Formula & Method & Remark & Young modulus [GPa] \\
\hline
SiBZrPbO$_x$N$_y$ glass (Si:B:Zr:Pb = 63:26:7:4, O:N = 76:24) & ML-r2SCAN+rVV10 & a learned potential made the glass & 80 \\
Hf$_{0.93}$Ti$_{0.07}$O$_2$ glass & ML-r2SCAN+rVV10 & a learned potential made the glass & 149 \\
Ge$_{0.51}$Se$_{0.18}$S$_{0.31}$ glass & ML-r2SCAN+rVV10 & a learned potential made the glass & 34 \\
amorphous Si32Sn29In27Ta12 oxide & ML-r2SCAN+rVV10 & a learned potential made the glass & 93 \\
Si$_{0.76}$Sc$_{0.12}$Ca$_{0.12}$O$_{1.82}$ glass & ML-r2SCAN+rVV10 & a learned potential made the glass & 68 \\
amorphous Al57Si37B6 oxide & ML-r2SCAN+rVV10 & a learned potential made the glass & 100 \\
non-crystalline Ni$_{0.41}$Ir$_{0.24}$P$_{0.35}$ & ML-r2SCAN & a learned potential made the glass; the modulus is about 15% above a fully relaxed glass's & 127 \\
In$_{0.83}$Sn$_{0.15}$Ge$_{0.02}$O$_{1.585}$ glass & ML-r2SCAN+rVV10 & a learned potential made the glass & 111 \\
Ge$_{0.24}$As$_{0.18}$Sb$_{0.13}$Te$_{0.45}$ glass & ML-r2SCAN+rVV10 & a learned potential made the glass & 25 \\
Si$_{0.65}$Te$_{0.35}$O$_2$ glass & ML-r2SCAN+rVV10 & a learned potential made the glass & 55 \\
In$_{0.31}$Te$_{0.23}$Se$_{0.14}$S$_{0.32}$ glass & ML-r2SCAN+rVV10 & a learned potential made the glass & 30 \\
In$_{0.63}$Mg$_{0.28}$Si$_{0.09}$O$_{1.405}$ glass & ML-r2SCAN+rVV10 & a learned potential made the glass & 109 \\
LaAlO$_x$N$_y$ glass (La:Al = 55:45, O:N = 80:20) & ML-r2SCAN+rVV10 & a learned potential made the glass & 94 \\
a-Ga₂O₃-ZnO-B₂O₃ (43.8 mol% ZnO and 11.7 mol% B₂O₃, balance Ga₂O₃) & ML-r2SCAN+rVV10 & a learned potential made the glass & 94 \\
amorphous Al54Hf33Si13 oxide & ML-r2SCAN+rVV10 & a learned potential made the glass & 140 \\
Ta$_{0.94}$La$_{0.06}$O$_{2.44}$ glass & ML-r2SCAN+rVV10 & a learned potential made the glass & 89 \\
Si$_{0.59}$Zr$_{0.34}$Ta$_{0.07}$O$_{2.035}$ glass & ML-r2SCAN+rVV10 & a learned potential made the glass & 76 \\
C-B-N-H glass (18 at.% B, 10 at.% N and 5 at.% H, balance C, density 2.664 g/cm³) & ML-r2SCAN+rVV10 & a learned potential made the glass & 400 \\
non-crystalline Fe$_{0.64}$Zr$_{0.3}$C$_{0.06}$ & ML-r2SCAN & a learned potential made the glass; the modulus is about 15% above a fully relaxed glass's & 110 \\
C-H glass (11 at.% H, balance C, density 2.555 g/cm³) & ML-r2SCAN+rVV10 & a learned potential made the glass & 409 \\
Zn$_{0.47}$In$_{0.36}$Zr$_{0.17}$O$_{1.35}$ glass & ML-r2SCAN+rVV10 & a learned potential made the glass & 105 \\
P$_{0.91}$Si$_{0.09}$O$_{2.455}$ glass & ML-r2SCAN+rVV10 & a learned potential made the glass & 55 \\
non-crystalline Fe$_{0.65}$Zr$_{0.19}$Ni$_{0.09}$P$_{0.07}$ & ML-r2SCAN & a learned potential made the glass; the modulus is about 15% above a fully relaxed glass's & 124 \\
Zn$_{0.39}$B$_{0.35}$Si$_{0.26}$O$_{1.435}$ glass & ML-r2SCAN+rVV10 & a learned potential made the glass & 61 \\
Ni$_{0.65}$H$_{0.35}$ glass (density 2.478 g/cm³) & ML-r2SCAN+rVV10 & a learned potential made the glass & 180 \\
amorphous Zr63Nb28Te5Sb4 oxide & ML-r2SCAN+rVV10 & a learned potential made the glass & 112 \\
In$_{0.07}$Ge$_{0.35}$Se$_{0.58}$ glass & ML-r2SCAN+rVV10 & a learned potential made the glass & 25 \\
SiZrO$_x$N$_y$ glass (Si:Zr = 77:23, O:N = 68:32) & ML-r2SCAN+rVV10 & a learned potential made the glass & 117 \\
amorphous N49Hf43Bi8 oxide & ML-r2SCAN+rVV10 & a learned potential made the glass & 71 \\
amorphous Si75Ca13Y12 oxynitride with 39% N & ML-r2SCAN+rVV10 & a learned potential made the glass & 120 \\
non-crystalline Zr$_{0.77}$Ni$_{0.23}$ & ML-r2SCAN & a learned potential made the glass; the modulus is about 15% above a fully relaxed glass's & 69 \\
Y$_{0.51}$Zn$_{0.44}$Sn$_{0.05}$O$_{1.305}$ glass & ML-r2SCAN+rVV10 & a learned potential made the glass & 104 \\